Estimates, from a fitted model

# ML-estimated melting point T_m [K]; ML-estimated modulus of compression [GPa]; ML-estimated enthalpy of formation [eV/atom]; ML-estimated Young's modulus [GPa]; ML-estimated atomic volume [Å³ per atom]
CoNbW [Im-3m]: 2000, 260, -0.09, 274, 14.73
LiCdTcTe$_5$: 880, 29.5, -0.37, 32.8, 29.2
Bi$_2$Pd$_3$O$_2$: 1000, 88, -0.68, 56, 17.15
La$_2$Si$_5$Ru$_3$: 2000, 137, -0.81, 193, 17.46
Sr(ReO$_4$)$_2$: 970, 28.8, -2.04, 42.0, 16.29
ZrCd$_2$ [Fd-3m]: 1300, 88, -0.22, 109, 21.0
CeLaNi$_7$: 1400, 124, -0.31, 132, 14.83
NbNiAl: 1600, 180, -0.46, 191, 14.59
ClBr: 220, 7.5, -0.12, 11.9, 30.6
Bi2Ru3SSe: 1200, 94, -0.23, 105, 19.47
Cs3Ga2In3I18: 600, 9.6, -0.91, 13.4, 45.3
Y$_{26}$Si$_9$Ir$_8$: 1700, 83, -0.81, 111, 23.5
PbBr4: 390, 11.3, -0.56, 12.8, 36.1
CsSeSiN: 960, 24.2, -1.08, 27.4, 26.3
Li3AsSe3 [R3m]: 800, 23.6, -0.94, 29.9, 21.3
CuGa$_2$S$_3$I [I-4]: 1200, 48.5, -0.77, 63, 23.0
HfLi$_3$Bi$_3$S$_8$: 1200, 44.7, -0.98, 60, 21.8
TmS$_2$: 1800, 92, -1.92, 119, 19.28
Gd26Ru8Al9: 1200, 62, -0.42, 75, 25.0
Ti2AgBiO6: 1400, 129, -2.30, 152, 12.04
AlI3F6: 520, 18.9, -1.98, 30.4, 19.88
TlBrO$_3$: 600, 26.1, -0.34, 34.6, 17.31
AsF3: 300, 9.1, -2.19, 16.8, 16.48
Ge$_{0.96}$Sn$_{0.05}$Te: 840, 35.7, -0.21, 51, 27.5